ML estimates for known or invented materials (not calculations)

We ran ML-DFT (PBEsol) on Pt$_{9}$Sn$_{4}$AgMn$_{3}$ (#216) and found that its room-temperature resistivity is 29.3 micro-ohm cm.
We ran ML-r2SCAN meta-GGA on Tc$_{3}$Mo$_{2}$Nb (#164) and found that its room-temperature resistivity is 18.4 micro-ohm cm.
When Y$_{6}$As$_{5}$S (#151) is calculated with ML-DFT (PBEsol), the room-temperature resistivity is 17.4 micro-ohm cm.
When CaMoZr$_{2}$ (#123) is calculated with ML-DFT (PBEsol), the room-temperature resistivity is 38.3 micro-ohm cm.
When LiCu$_{3}$ (#221) is calculated with ML-PBEsol with spin–orbit coupling, the room-temperature resistivity is 3.25 micro-ohm cm.
We ran ML-r2SCAN meta-GGA on La$_{7}$Ag$_{4}$Sc$_{3}$ (#12) and found that its room-temperature resistivity is 213 micro-ohm cm.
We ran ML-DFT (PBEsol) on NiZr$_{3}$B$_{5}$ (#189) and found that its room-temperature resistivity is 23.8 micro-ohm cm.
When SnRhAgS$_{3}$ (#63) is calculated with ML-r2SCAN meta-GGA, the room-temperature resistivity is 124 micro-ohm cm.
When GaTh$_{2}$ (#62) is calculated with ML-r2SCAN meta-GGA, the room-temperature resistivity is 92 micro-ohm cm.
We ran ML-r2SCAN meta-GGA on Au$_{4}$Hf$_{5}$Lu (#38) and found that its room-temperature resistivity is 66 micro-ohm cm.
When InIr$_{2}$Ca (#51) is calculated with ML-r2SCAN meta-GGA, the room-temperature resistivity is 29.7 micro-ohm cm.
When V$_{7}$Zr$_{2}$Ti$_{2}$Ge (#1) is calculated with ML-r2SCAN meta-GGA, the room-temperature resistivity is 217 micro-ohm cm.
When GaCu$_{2}$Ge (#187) is calculated with ML-PBEsol with spin–orbit coupling, the room-temperature resistivity is 9.2 micro-ohm cm.
When SnAl$_{2}$Hf (#123) is calculated with ML-r2SCAN meta-GGA, the room-temperature resistivity is 14.7 micro-ohm cm.
When Ni$_{21}$Sc$_{2}$B$_{6}$ (#225) is calculated with ML-r2SCAN meta-GGA, the room-temperature resistivity is 21.4 micro-ohm cm.
We ran ML-r2SCAN meta-GGA on Mn$_{2}$Te$_{2}$As (#11) and found that its room-temperature resistivity is 85 micro-ohm cm.
We ran ML-r2SCAN meta-GGA on Ta4Ga2N (P6/mmm) and found that its room-temperature resistivity is 37.6 micro-ohm cm.
When TaHfP$_{2}$ (#38) is calculated with ML-PBEsol with spin–orbit coupling, the room-temperature resistivity is 41.5 micro-ohm cm.
When AlMg$_{3}$ (#59) is calculated with ML-PBEsol with spin–orbit coupling, the room-temperature resistivity is 8.4 micro-ohm cm.
When Ti$_{3}$GeN (#221) is calculated with ML-DFT (PBEsol), the room-temperature resistivity is 58 micro-ohm cm.
When Cu3SbS4 (I-42m) is calculated with ML-r2SCAN meta-GGA, the room-temperature resistivity is 74 micro-ohm cm.
We ran ML-DFT (PBEsol) on GaRu$_{2}$YC (#63) and found that its room-temperature resistivity is 44.6 micro-ohm cm.
When Tl$_{2}$Hg$_{7}$ (#162) is calculated with ML-r2SCAN meta-GGA, the room-temperature resistivity is 41.7 micro-ohm cm.
When CuHoC$_{2}$ (#191) is calculated with ML-DFT (PBEsol), the room-temperature resistivity is 30.5 micro-ohm cm.
When Nb$_{20}$Mn$_{6}$Ta$_{3}$ (#166) is calculated with ML-DFT (PBEsol), the room-temperature resistivity is 85 micro-ohm cm.
We ran ML-r2SCAN meta-GGA on Hf$_{3}$Ge$_{2}$ (#127) and found that its room-temperature resistivity is 40.8 micro-ohm cm.
We ran ML-r2SCAN meta-GGA on Pd$_{2}$Cu$_{3}$Al$_{13}$Hf$_{5}$Y$_{2}$ (#189) and found that its room-temperature resistivity is 36.1 micro-ohm cm.
We ran ML-PBEsol with spin–orbit coupling on LaHfGe$_{2}$ (#129) and found that its room-temperature resistivity is 57 micro-ohm cm.
We ran ML-r2SCAN meta-GGA on Al$_{3}$IrPa$_{2}$ (#194) and found that its room-temperature resistivity is 76 micro-ohm cm.
When Nd$_{3}$P$_{2}$Te (#164) is calculated with ML-r2SCAN meta-GGA, the room-temperature resistivity is 22.7 micro-ohm cm.
When CoFe$_{3}$W$_{2}$ (#166) is calculated with ML-r2SCAN meta-GGA, the room-temperature resistivity is 44.7 micro-ohm cm.
When Ti$_{3}$GdTe$_{3}$S$_{4}$ (#8) is calculated with ML-PBEsol with spin–orbit coupling, the room-temperature resistivity is 107 micro-ohm cm.